{"formula": "Al0.8125Ga0.1875As0.5Sb0.5/Zn0.5Cd0.5S0.1875Se0.375Te0.4375, (110) orientation, at the in-plane lattice constant of InP", "xc": "ML-HSE06 + spin-orbit coupling", "remark": "this method failed a lab check", "band offset VBM(Al0.8125Ga0.1875As0.5Sb0.5) − VBM(Zn0.5Cd0.5S0.1875Se0.375Te0.4375) [eV]": 0.53}
{"formula": "In0.8125Ga0.1875As0.5P0.5/InP, (001) orientation, at the in-plane lattice constant of InAs", "xc": "ML-HSE06 + spin-orbit coupling", "remark": "this method failed a lab check", "band offset VBM(In0.8125Ga0.1875As0.5P0.5) − VBM(InP) [eV]": 0.20}
{"formula": "InxAl1−xAs (x = 0.1875)/InxAl1−xSb (x = 0.375), (001) orientation, at the in-plane lattice constant of InP", "xc": "ML-HSE06 + spin-orbit coupling", "remark": "this method failed a lab check", "band offset VBM(In0.1875Al0.8125As) − VBM(In0.375Al0.625Sb) [eV]": -1.07}
{"formula": "Al0.625Ga0.375As0.25Sb0.75/ZnxMg1−xS (x = 0.25), (001) orientation, at the in-plane lattice constant of GaAs", "xc": "ML-HSE06 + spin-orbit coupling", "remark": "this method failed a lab check", "band offset VBM(Al0.625Ga0.375As0.25Sb0.75) − VBM(Zn0.25Mg0.75S) [eV]": 2.54}
{"formula": "In0.375Ga0.625As0.375P0.625/In0.5Al0.125Ga0.375As0.6875P0.3125 on AlAs(110)", "xc": "ML-HSE06 + spin-orbit coupling", "remark": "this method failed a lab check", "band offset VBM(In0.375Ga0.625As0.375P0.625) − VBM(In0.5Al0.125Ga0.375As0.6875P0.3125) [eV]": -0.19}
{"formula": "GaAs1−xPx (x = 0.375)/In0.1875Ga0.8125As0.9375P0.0625, (001) orientation, at the in-plane lattice constant of GaAs", "xc": "ML-HSE06 + spin-orbit coupling", "remark": "this method failed a lab check", "band offset VBM(GaAs0.625P0.375) − VBM(In0.1875Ga0.8125As0.9375P0.0625) [eV]": -0.16}
{"formula": "AlAs/AlAs1−xSbx (x = 0.1875), (001) orientation, at the in-plane lattice constant of GaP", "xc": "ML-HSE06 + spin-orbit coupling", "remark": "this method failed a lab check", "band offset VBM(AlAs) − VBM(AlAs0.8125Sb0.1875) [eV]": -0.42}
{"formula": "InxGa1−xAs (x = 0.25)/InAs1−xPx (x = 0.5), (001) orientation, at the in-plane lattice constant of GaAs", "xc": "ML-HSE06 + spin-orbit coupling", "remark": "this method failed a lab check", "band offset VBM(In0.25Ga0.75As) − VBM(InAs0.5P0.5) [eV]": 0.04}
{"formula": "In0.0625Al0.9375As0.8125P0.1875/InxAl1−xAs (x = 0.1875), (110) orientation, at the in-plane lattice constant of In0.277Al0.723As", "xc": "ML-HSE06 + spin-orbit coupling", "remark": "this method failed a lab check", "band offset VBM(In0.0625Al0.9375As0.8125P0.1875) − VBM(In0.1875Al0.8125As) [eV]": -0.07}
{"formula": "AlP1−xSbx (x = 0.5625)/InxGa1−xP (x = 0.25), (001) orientation, at the in-plane lattice constant of AlAs0.875P0.125", "xc": "ML-HSE06 + spin-orbit coupling", "remark": "this method failed a lab check", "band offset VBM(AlP0.4375Sb0.5625) − VBM(In0.25Ga0.75P) [eV]": 0.60}
{"formula": "Si0.09375Ge0.90625/AlP on Si0.5Ge0.5(001)", "xc": "ML-HSE06 + spin-orbit coupling", "remark": "this method failed a lab check", "band offset VBM(Si0.09375Ge0.90625) − VBM(AlP) [eV]": 1.58}
{"formula": "GaAs1−xSbx (x = 0.75)/HgxMg1−xSe (x = 0.375), (001) orientation, at the in-plane lattice constant of InP", "xc": "ML-HSE06 + spin-orbit coupling", "remark": "this method failed a lab check", "band offset VBM(GaAs0.25Sb0.75) − VBM(Hg0.375Mg0.625Se) [eV]": 1.53}